Approximate values from a learned model for materials that may not exist (not first-principles results)

Calculations on a W2B/In2AsP(001) stack with ML-r2SCAN with HSE06 band edges (remark: this method failed a lab check) yield an electron barrier height of -0.02 eV.
With ML-DFT-r2SCAN, we obtain for CrCoRh2 (Pmmm, no. 47) a predicted band gap E_g of 0.00 eV.
Calculations on interstitial H in Bi2Si3O9 (P63/m) (in the growth that favours it most) with ML-r2SCAN with HSE06 band edges (remark: further charges may be stable) yield a formation energy with the Fermi level at midgap of 0.98 eV.
Calculations on the (101) surface of Ti5Si4 (Pnma) with ML-DFT-PBEsol yield a WF of 4.17 eV.
With ML-r2SCAN+rVV10, we obtain for a neutral missing chromium atom (v_Cr) in Zn3CrAs3P (Cc, no. 9) (Cr-rich limit) an E_f of 2.14 eV.
Calculations on Pr4GaGe3 (Pmm2, no. 25) with ML-PBEsol with spin–orbit coupling yield a bulk resistivity at room temperature of 51 μΩ cm.
Calculations on the (100) ThZn15Cu18Ge4 surface (Cm, no. 8) with ML-r2SCAN+rVV10 yield a WF of 4.49 eV.
Calculations on a Sc3FeC4/SiGe(001) stack with ML-r2SCAN with HSE06 band edges (remark: this method failed a lab check) yield an electron barrier height of 0.41 eV.
With ML-r2SCAN+rVV10 with HSE06 band edges, we obtain for an Imm2 SrSi6N8(110)/P-3m1 CaMg2N2(0001) junction a VBO (SrSi6N8 − CaMg2N2) of -0.89 eV.
With ML-r2SCAN+rVV10, we obtain for Zn(0001) on V-ended V2AlC(0001) (211 MAX structure) (remark: this method failed a lab check) a work of separation (WoS) of 3.47 J m⁻².
With ML-DFT-r2SCAN, we obtain for Y2CoNi9 (Immm) a plasma frequency ω_p of 3.39 eV.
Calculations on the (331) surface of RbHoCl4 (C2/c) with ML-r2SCAN+rVV10 yield a surface energy per unit area of 0.24 J m⁻².